According to ML-r2SCAN, HfGaAu6 (P4/mmm) has an elastic constant (C66) of 25.1 GPa. At the ML-r2SCAN+U and HSE06 level, NiGaCoO4 (P4_122) shows a total infrared intensity of 3831 km/mol.